Compound; Method; Remark; Result
Nd(0001) on a KInTe2(100) substrate; ML-r2SCAN+rVV10 with HSE06 band edges; "this method failed a lab check; 4f levels left out"; electron barrier 0.03 eV
P-3m1 MgBr2(0001) on P63mc InN(0001)A; ML-r2SCAN+rVV10 with HSE06 band edges; -; valence offset (film less substrate) -2.14 eV